Estimated by a model fitted to DFT

1. m-HfO2, Be interstitial beside B in place of one Hf atom: surrogate HSE06 binding energy for all-neutral constituents 5.36 eV
2. monoclinic ZrO2 (space group P21/c), complex of a single Ta atom replacing Zr and a single Mn interstitial at nearest-neighbour separation: surrogate HSE06 binding energy of the +1 complex 0.16 eV